Machine-learning estimates, not calculations

ML-estimated r2SCAN+rVV10 predicts that RbNdS2(10-11)/ZnSe(110) has an interfacial work of separation of 0.36 J m⁻².

ML-estimated r2SCAN+rVV10 predicts that PtTe(0001)/Ag3AsS4(010) (remark: this method failed a lab check: work of separation) has an interfacial work of separation of 0.44 J m⁻².

ML-estimated r2SCAN+rVV10 gives Immm Nb3B4(101) on P63mc CdSe(10-10) (remark: this method failed a lab check: work of separation) an interfacial work of separation of 1.78 J m⁻².

ML-estimated r2SCAN+rVV10 gives the monazite-structured LaPO4(001)–Ba(110) interface (remark: this method failed a lab check: a work of adhesion's change between two substrates) an interfacial work of separation of 0.84 J m⁻².

ML-estimated r2SCAN+rVV10 gives TiIr3(111)/CoSn2(100) an interfacial work of separation of 2.74 J m⁻².

ML-estimated r2SCAN+rVV10 predicts that Im-3m Fe(110) on P63/mmc Sr(10-11) has an interfacial work of separation of 2.25 J m⁻².

ML-estimated r2SCAN+rVV10 predicts that Be(0001)/α-W(110) has an interfacial work of separation of 4.56 J m⁻².

ML-estimated r2SCAN+rVV10 predicts that NiSi(001)/HfH2(101) has an interfacial work of separation of 2.8 J m⁻².

ML-estimated r2SCAN+rVV10 predicts that CoGa3(111)/V2AlC(0001) has an interfacial work of separation of 4.15 J m⁻².

ML-estimated r2SCAN+rVV10 predicts that Ti3Al(10-10)/ScRh3(111) has an interfacial work of separation of 5.09 J m⁻².

ML-estimated r2SCAN+rVV10 predicts that HgCdTe2(112) [zincblende (110)]/Ca4As2O(001) has an interfacial work of separation of 0.46 J m⁻².

ML-estimated r2SCAN+rVV10 predicts that the zabuyelite-structured Li2CO3(001)–Ba(110) interface (remark: this method failed a lab check: a work of adhesion's change between two substrates) has an interfacial work of separation of 0.57 J m⁻².